A fitted model's guesses for possibly hypothetical materials:

[ML-r²SCAN+rVV10] Pt(110)/1L InSe junction: unrelaxed interfacial cleavage energy = 1.3 J m⁻²
[ML-r²SCAN+rVV10] AuIn2(111)/1L BiOBr junction: unrelaxed interfacial cleavage energy = 0.3 J m⁻²
[ML-r²SCAN+rVV10] Sc(10-10)/1L BiOI junction: unrelaxed interfacial cleavage energy = 1.4 J m⁻²
[ML-r²SCAN+rVV10] monolayer MoS2 on Tl(10-10): unrelaxed interfacial cleavage energy = 0.5 J m⁻²
[ML-r²SCAN+rVV10] Tl(0001)/1L SnS junction: unrelaxed interfacial cleavage energy = 0.5 J m⁻²
[ML-r²SCAN+rVV10] RhTe2/1L GaTe junction: unrelaxed interfacial cleavage energy = 0.3 J m⁻²
[ML-r²SCAN+rVV10] monolayer BiOBr on Re(0001): unrelaxed interfacial cleavage energy = 0.6 J m⁻²
[ML-r²SCAN+rVV10] Ti2CCl2/1L BiOCl junction: unrelaxed interfacial cleavage energy = 0.2 J m⁻²
[ML-r²SCAN+rVV10] NbS2/1L GaTe junction: unrelaxed interfacial cleavage energy = 0.3 J m⁻²
[ML-r²SCAN+rVV10] Cd(10-10)/1L MoS2 junction: unrelaxed interfacial cleavage energy = 0.4 J m⁻²
[ML-r²SCAN+rVV10] NbSe2/1L WSe2 junction: unrelaxed interfacial cleavage energy = 0.3 J m⁻²
[ML-r²SCAN+rVV10] Ru(0001)/1L PtSe2 junction: unrelaxed interfacial cleavage energy = 1.9 J m⁻²
[ML-r²SCAN+rVV10] Ti3C2Cl2/1L SnO junction: unrelaxed interfacial cleavage energy = 0.2 J m⁻²
[ML-r²SCAN+rVV10] Y(10-10)/1L HfS2 junction: unrelaxed interfacial cleavage energy = 2.6 J m⁻²
[ML-r²SCAN+rVV10] Mo(110)/1L Bi2Se3 junction: unrelaxed interfacial cleavage energy = 4.8 J m⁻²
[ML-r²SCAN+rVV10] Au(100)/1L PtS2 junction: unrelaxed interfacial cleavage energy = 0.9 J m⁻²
[ML-r²SCAN+rVV10] TiS2/1L BiOI junction: unrelaxed interfacial cleavage energy = 0.2 J m⁻²
[ML-r²SCAN+rVV10] monolayer SnS2 on In(001): unrelaxed interfacial cleavage energy = 0.9 J m⁻²
[ML-r²SCAN+rVV10] Au(111)/1L SnSe junction: unrelaxed interfacial cleavage energy = 0.9 J m⁻²
[ML-r²SCAN+rVV10] monolayer PtTe2 on As(01-12): unrelaxed interfacial cleavage energy = 0.4 J m⁻²
[ML-r²SCAN+rVV10] Ru(10-11)/1L HfSe2 junction: unrelaxed interfacial cleavage energy = 1.5 J m⁻²
[ML-r²SCAN+rVV10] monolayer HfS2 on Pb(111): unrelaxed interfacial cleavage energy = 0.5 J m⁻²
[ML-r²SCAN+rVV10] monolayer PdS2 on Zr(0001): unrelaxed interfacial cleavage energy = 6.7 J m⁻²
[ML-r²SCAN+rVV10] Ta(100)/1L MoSi2N4 junction: unrelaxed interfacial cleavage energy = 0.9 J m⁻²